Surrogate-model predictions

- CaSO4(001) deposited on cubic HfO2(111): estimated r2SCAN+rVV10 work of separation 0.79 J/m²
- LaNi2(110) deposited on B(01-12): estimated r2SCAN+rVV10 (remark: this method failed a lab check: work of separation) work of separation 3.65 J/m²
- ZnGeN2(010) deposited on orthorhombic CaSnO3(100): estimated r2SCAN+rVV10 work of separation 1.98 J/m²
- P63mc Ru7B3(0001) on Fm-3m NiSi2(111): estimated r2SCAN+rVV10 work of separation 4.54 J/m²
- TbMg(100) deposited on Zr5Te4(110): estimated r2SCAN+rVV10 work of separation 1.83 J/m²
- SnSe(100) (Pnma) deposited on ThCu2P2(0001): estimated r2SCAN+rVV10 work of separation 0.68 J/m²
- P42/mnm TaO2(100) on Pm-3m ThRh3(100): estimated r2SCAN+rVV10 work of separation 2.1 J/m²
- Os(0001) coating on Zr-terminated SrZrO3(010): estimated r2SCAN+rVV10 (remark: this method failed a lab check: a work of adhesion's change between two substrates) work of separation 1.67 J/m²
- Pnma PtSi(100) on Pnnm RuAs2(001): estimated r2SCAN+rVV10 (remark: this method failed a lab check: work of separation) work of separation 2.72 J/m²
- Ti(0001) deposited on Zr3GeO8(101): estimated r2SCAN+rVV10 (remark: this method failed a lab check: work of separation) work of separation 3.63 J/m²
- Pm-3m LaPb3(111) on P63/mmc Sm(0001): estimated r2SCAN+rVV10 work of separation 1.87 J/m²
- Cu3Sn(001) deposited on Rb2HgO2(001): estimated r2SCAN+rVV10 (remark: this method failed a lab check: work of separation) work of separation 0.36 J/m²
- Pm-3m HoRh(100) on Im-3m Ta(110): estimated r2SCAN+rVV10 work of separation 4.69 J/m²
- NbB(010) deposited on ZrSi2(021): estimated r2SCAN+rVV10 work of separation 4.15 J/m²
- MnIr(110) deposited on RbLuS2(0001): estimated r2SCAN+rVV10 (remark: this method failed a lab check: work of separation) work of separation 0.4 J/m²
- hexagonal MoS2(0001) deposited on Bi2O2Se(101): estimated r2SCAN+rVV10 work of separation 0.35 J/m²